Estimated by a model fitted to DFT

We ran surrogate HSE06 on a complex of substitutional Mg on the Si sublattice and substitutional N on the Si sublattice in 4H-SiC (remark: shallow levels aren't counted) and found that its thermodynamic +1/0 level above the valence band is 0.37 eV. When a single Ti vacancy as a nearest neighbour of one Na atom in an interstitial position in rutile TiO2 is calculated with ML-predicted HSE06 (remark: shallow levels aren't counted), the transition level above valence band (-1/-2) is 1.34 eV. When the Ag_Hf-Li_i pair in baddeleyite-type HfO2 is calculated with ML-estimated HSE06 (remark: shallow levels aren't counted), the position of the 0/-1 level above the VBM is 1.42 eV. We ran ML-HSE06 on the 1NN complex of C at a site normally held by La with Y occupying one La site in hexagonal La2O3 (remark: shallow levels aren't counted) and found that its transition level above valence band (+3/+2) is 0.51 eV. When Sb substituting for Al next to Ti on the Al site in α-Al2O3 is calculated with ML-predicted HSE06 (remark: shallow levels aren't counted), the transition level above valence band (-2/-3) is 7.28 eV. We ran ML-predicted HSE06 on Ta substituting for Ga beside a Si atom occupying an As site in ZB GaAs (remark: shallow levels aren't counted) and found that its ε(0/-1) above the valence band maximum is 1.31 eV. We ran ML-HSE06 on Sc on Si's site next to interstitial H in orthorhombic Si2N2O (remark: shallow levels aren't counted) and found that its position of the 0/-2 level above the VBM is 4.73 eV. When the F-on-O substitution adjacent to one Sn atom in place of a host Mg atom in rock-salt MgO is calculated with ML-predicted HSE06 (remark: shallow levels aren't counted), the thermodynamic charge transition level (+3/+1) from the valence band is 3.69 eV. When Zr on the Sc sublattice and Ta at a site normally held by Sc side by side in bixbyite Sc2O3 is calculated with ML-estimated HSE06 (remark: shallow levels aren't counted), the position of the +2/+1 level above the VBM is 4.42 eV. When Mn substituting for Al and As on the Al sublattice side by side in wurtzite AlN [P63mc] is calculated with ML-predicted HSE06 (remark: shallow levels aren't counted), the 0/-1 ionization level above the VBM is 3.69 eV. When a Ca_Y substitution next to a Be atom at an interstitial site in C-type Y2O3 is calculated with ML-estimated HSE06 (remark: shallow levels aren't counted), the +1/-1 ionization level above the VBM is 4.73 eV. When Mo on In's site next to interstitial H in bixbyite In2O3 is calculated with ML-predicted HSE06 (remark: shallow levels aren't counted), the ε(+4/+3) − E_V is 1.32 eV. We ran ML-HSE06 on a single Y atom replacing Mo immediately neighbouring Cl occupying one S site in 2H-MoS2 [P63/mmc] (remark: shallow levels aren't counted) and found that its transition level above valence band (0/-1) is 0.25 eV. When Se occupying one P site and a single C interstitial on neighbouring sites in zinc-blende InP is calculated with estimated HSE06 (remark: shallow levels aren't counted), the ε(+3/+2) − E_V is 0.08 eV. We ran surrogate HSE06 on Ti on O's site next to interstitial Ni in antiferrodistortive SrTiO3 (remark: shallow levels aren't counted) and found that its position of the +4/+3 level above the VBM is 2.49 eV. When the Cd_Hf-Ta_Hf complex in Hf0.5Zr0.5O2 in hafnia's polar orthorhombic form, with Hf and Zr in alternate (001) planes is calculated with estimated HSE06 (remark: shallow levels aren't counted), the thermodynamic 0/-1 level above the valence band is 0.98 eV.